# Machine-learning estimates for possibly hypothetical materials (not simulated directly)

[ML-r²SCANh] Zn2SnSiP4 (space group I-4, tetragonal): estimated band gap = 2.0 eV
[ML-DFT-r2SCAN] ordered Mg0.5Zn0.5Te (space group I-42d, tetragonal), (110) surface plane: specific surface energy = 0.3 J/m2
[ML-HSE06+SOC] GaAsSb (31.25% Sb)/AlAsP (12.5% P) interface, pseudomorphic on Ge(110) (remark: this method failed a lab check): conduction band offset ΔEc (positive if lower in GaAs0.6875Sb0.3125) = -0.1 eV
[ML-DFT-r2SCAN] SnB2S4 (space group Cccm, orthorhombic): estimated band gap = 1.9 eV
[ML-DFT-r2SCAN] EuTiZn11W3 (space group R-3m, rhombohedral): heat of formation = -0.1 eV/atom
[ML-r²SCAN+rVV10 with HSE06 band edges] BiIn2Se4 (space group P4/nnc, tetragonal), interstitial H (H(i)) (remark: further charges may be stable): (+1/0) thermodynamic transition level above the valence band edge = 1.3 eV
[ML-r²SCAN+rVV10] Rb2PuI4Cl2 (space group C2/m, monoclinic): conduction-band effective mass = 13 m₀
[ML-DFT-r2SCAN] Cs3Y3NpSe8 (space group P-1): κL (avg., isotopically pure, 300 K, r2SCAN-BTE) = 1.4 W m-1 K-1
[ML-r²SCAN with HSE06 band edges] VSi2 on AlN(10-10) (remark: this method failed a lab check): n-type Schottky barrier = 2.3 eV
[ML-DFT-r2SCAN] face-centered cubic Pd, isolated Ga solute atom: solution energy E_sol (elemental solute reference) = -2.0 eV
[ML-DFT-r2SCAN] Ti2RhAu (space group P4/mmm), (001) surface: specific surface energy = 1.8 J/m2
[ML-r²SCAN with HSE06 band edges] PdBi2/Si(001) contact, with Ba segregated at the interface (remark: this method failed a lab check): n-type Schottky barrier = 0.5 eV
[ML-r²SCAN+rVV10] two-layer CaB2N2H10 slab (remark: this method failed a lab check): W_sep = 0.28 J/m2
[ML-r²SCAN+rVV10 on a learned potential's paths] BaNiP2 (space group Pmma), Ba migration by the vacancy mechanism, charge: 2, path: the easiest: migration barrier Em = 1.3 eV
[ML-r²SCAN, quasi-harmonic to first order] La2In2Si3 (space group Pmm2, orthorhombic): mean linear thermal expansion coefficient at room temperature from r2SCAN = 13 10⁻⁶/K
[ML-DFT-r2SCAN] Hf (space group P6_3/mmc, hexagonal), isolated Se solute atom: solution energy E_sol (elemental solute reference) = -0.3 eV